Formula  Space group  Case  Theory  Remark  Result
CNb10Si6  P-31m  -  ML-r²SCAN  -  electrical resistivity at 300 K 45.9 μΩ-cm
CuAu(101) on MoN(0001)  -  -  ML-r2SCAN+rVV10  this method failed a lab check  interfacial work of separation 2.19 J m⁻²
a-Sn0.15As0.21Se0.64  -  -  ML-r2SCAN+rVV10  a learned potential made the glass  Young's modulus E 17.2 GPa
GaAs1−xSbx (x = 0.3125)/Zn0.6875Cd0.3125Se0.75Te0.25 interface on InP(001)  -  -  ML-HSE06 with spin–orbit coupling  this method failed a lab check  electron barrier from GaAs0.6875Sb0.3125 into Zn0.6875Cd0.3125Se0.75Te0.25 0.12 eV
NaLi2SnO3  P1  (001) surface  ML-r²SCAN  -  ionization potential 4.22 eV
barium lanthanum zinc sulfide (BaLa2ZnS5)  I4/mcm  (100) facet  ML-RPBE  -  OH adsorption energy (RPBE) 0.50 eV
Pmn21 Te2SO7(010) on I4/mmm Ba2SnO4(001)  -  -  ML-r2SCAN+rVV10 with HSE06 band edges  -  hole barrier from Te2SO7 into Ba2SnO4 -3.44 eV
Ba4GdO8Sb (101)  Cmmm  from the bulk band edges  ML-HSE06  -  ionization potential 4.52 eV
amorphous Ta71Hf23Si6 oxide  -  -  ML-r2SCAN with HSE06's shift  a learned potential made the glass; this method failed a lab check  estimated optical gap E_opt from Tauc extrapolation 4.78 eV
a-Si0.9Y0.1O1.95/4H-SiC  -  -  ML-r2SCAN with hybrid band edges  a learned potential made the glass; this method failed a lab check  electron barrier from 4H-SiC into Si0.9Y0.1O1.95 2.74 eV
Sb(0001) on TaC(001)  -  -  ML-r2SCAN+rVV10  this method failed a lab check  interfacial work of separation 0.72 J m⁻²
Ag2Al2S3Te  C2  neutral Te vacancy (VTe), under tellurium-rich conditions  ML-r²SCAN  -  defect formation enthalpy ΔH_f 2.61 eV
chalcopyrite AlCuTe2  -  substitutional Gd impurity at the Cu site (GdCu)  ML-r2SCAN+rVV10 with HSE06 band edges  further charges may be stable; 4f levels left out  E(0/-1) - E_VBM 1.79 eV
a-Sn0.35In0.27Si0.25Bi0.13O1.8  -  -  ML-r²SCAN  a learned potential made the glass  static relative permittivity ε_r 13.2
amorphous Y43Sn41Si16 oxynitride with 20% N  -  -  ML-r2SCAN+rVV10  a learned potential made the glass  Young's modulus E 109 GPa
LaScO3/KTaO3 interface on NdGaO3(001)  -  -  an ML model of a dielectric-dependent hybrid with spin–orbit coupling  this method failed a lab check  hole barrier from LaScO3 into KTaO3 0.33 eV